Properties predicted by machine learning (not first-principles results):

| formula | space group | case | theory | remark | E$_{form}$ (E$_F$ at midgap) [eV] |
|---|---|---|---|---|---|
| Bi1 Ca2 O6 V1 | No. 36 | O vacancy, at the allowed chemical potentials that minimize its formation energy | ML-r²SCAN with HSE06 band edges | further charges may be stable | 1.56 |